ML estimates (not first-principles results).

[ML-r²SCAN] Ra₂ZnUO₆ [No. 164]: E_form = -2.93 eV atom⁻¹
[ML-G0W0 with spin-orbit coupling] K₂CdO₂ [No. 139]: estimated band gap = 3.95 eV
[ML-r²SCAN] Ca₂H₃Cl [No. 164], (10-11) facet: valence band maximum below the vacuum level = 4.05 eV
[ML-HSE] Co₂AlSb [No. 123]: estimated band gap = 0.00 eV
[ML-r2SCAN with HSE06 band edges] CrB₂/SiGe (110) interface (remark: this method failed a lab check): n-SBH = 0.65 eV
[ML-r2SCAN+rVV10] Pt (100) on a RbSmO₂ (0001) substrate (remark: this method failed a lab check): interfacial work of separation = 0.66 J m⁻²
[ML-r²SCAN] Sc₂In₂C [No. 166], (0001) facet: work function φ = 4.02 eV
[ML-r2SCAN+rVV10] Pm-3m RuAl(100) on I4/mmm Ba2ZrO4(110) (remark: this method failed a lab check): interfacial work of separation = 1.92 J m⁻²
[ML-r2SCAN+rVV10 with HSE06 band edges] 1L MoS₂ in contact with NbN (100) (remark: this method failed a lab check): n-SBH = 0.26 eV
[ML-r2SCAN+rVV10 with HSE06 band edges] Tl (0001) on top of litharge-structured PbO (001): n-SBH = 0.63 eV
[ML-r2SCAN+rVV10] RbAuSe2 [P4/mbm], (211) surface: surface energy γ = 0.37 J m⁻²
[ML-r²SCAN] Hf₂O(PO₄)₂ [No. 64], neutral P vacancy defect (Vac_P), P-rich: formation energy E_f = 12.98 eV
[ML-r2SCAN+rVV10] CsTiAsB2N5 [P3m1]: shear modulus = 40.9 GPa
[ML-r2SCAN with HSE06 band edges] Sc₃FeC₄/4H-SiC (0001) interface (remark: this method failed a lab check): n-SBH = 1.33 eV
[ML-HSE] KAuO2 [Cmcm]: electronic part of the relative permittivity (εel) = 3.38
[ML-HSE] Na₂CdPtO₄ [No. 160]: electronic part of the relative permittivity (εel) = 4.45
[ML-r2SCAN+rVV10] C₁₃H₉MnNO₅ [No. 74]: estimated band gap = 1.41 eV
[ML-r²SCAN] Ti₂Y₅ [No. 127] (remark: without LO-TO splitting): top zone-centre optical mode = 196 1/cm
[ML-r2SCAN with hybrid band edges] Y₀.₆Lu₀.₄O₁.₅/1L MoS₂ insulator-semiconductor interface (remark: a learned potential made the glass; this method failed a lab check): conduction-band offset ΔEc (Y₀.₆Lu₀.₄O₁.₅ relative to MoS₂) = 3.41 eV
[an ML model of a learned potential] a-As–Sb–S (30 at.% As, 12 at.% Sb and 58 at.% S): density (d) = 3.33 g/cm^3
[ML-r2SCAN+rVV10] Nb₃SICl₆ [No. 156]: CBM effective mass = 3.7 m_0
[ML-r²SCAN] Y₂MgAg [No. 123], (110) facet: r²SCAN adsorption energy of O = -3.39 eV
[ML-r²SCAN] Ba₂TiN₂ [No. 99]: electron-phonon resistivity at 300 K = 51 uOhm cm
[ML-r²SCAN] Bi₃Al₅Te₁₂ [No. 29]: electronic part of the relative permittivity (εel) = 10.4
[ML-r2SCAN+rVV10] In₂MoO₄(TeO₃)₂ [No. 14]: shear modulus = 36.4 GPa
[ML-r²SCAN] a-SiCaOx (Si:Ca = 64:36) (remark: a learned potential made the glass): static k value = 7.19
[ML-r2SCAN+rVV10 with HSE06 band edges] ZrSiO₄ (110) on a Cu₂ZnSnS₄ (001) substrate: valence band lineup (ZrSiO₄ measured from Cu₂ZnSnS₄) = -4.17 eV
[ML-r²SCAN] NaCl-type ZnPo, (111) facet: work function φ = 5.11 eV
[ML-r2SCAN+rVV10] AsC [P212121]: mh* = 0.84 m_0
[ML-RPBE] Ce₃Sc₄Si₆ [No. 164], (10-13) facet: H adsorption energy (RPBE) = -0.73 eV
[an ML model of a dielectric-dependent hybrid with spin–orbit coupling] β-In0.25Ga1.75O3/β-Al1.25In0.5Ga0.25O3 on β-In0.25Ga1.75O3(010) (remark: this method failed a lab check): conduction band lineup (β-Al₁.₂₅In₀.₅Ga₀.₂₅O₃ measured from β-In₀.₂₅Ga₁.₇₅O₃) = 0.65 eV
[ML-r²SCAN] Mn3Pd3Au2 [Cmmm], neutral Pd vacancy, Pd-rich: formation energy E_f = 1.66 eV